Values estimated by a neural network for real and hypothetical materials:

ML-HSE06 with spin-orbit coupling where it matters, averaged at 300 K, over all directions run on ordered LiAlSe₁.₅Te₀.₅ (C2, No. 5) finished: ⟨mh*⟩ (HSE06) = 0.93 m₀
ML-DFT (r2SCAN) run on LiBC (F-43m) finished: predicted energy gap = 1.06 eV
ML-DFT (r2SCAN) run on amorphous SiO2/HfO2 with an oxide layer of 75% Pm and 25% Ba (remark: a learned potential made the glass; this method failed a lab check; the HfO2 is largely crystalline) finished: change in threshold voltage = -0.825 V
ML-DFT (r2SCAN) run on Gd₂CoSi₂ (C2/m, No. 12) finished: plasma frequency ωp = 1.95 eV